formula  symmetry  method  shear modulus μ [GPa]
Rb2SrSiO4  F-43m  ML-r2SCAN  17.7